Compound	Theory	Remark	Static dielectric constant
SiC0.429 glass (ρ = 2.298 g/cm³)	ML-DFT (r2SCAN)	a learned potential made the glass	16.3